{"formula": "Rb3Sc(BiO4)2", "sg": "#164", "xc": "ML-DFT-r2SCAN", "hole effective mass [m_e]": 5}